Calculated results with some random noise added

Calculations on nickel hopping between interstitial positions in HfO2 [No. 29] (polar orthorhombic, charge state 0) with approximate r²SCAN yield a [0 0 1] migration barrier of 1.08 eV.